Neural-network predictions

ML-r2SCAN run on Sc6CrSn2S14 (scandium chromium tin sulfide) (P1, triclinic), at 300 K finished: median speed of heat-carrying phonons = 2.7 km/s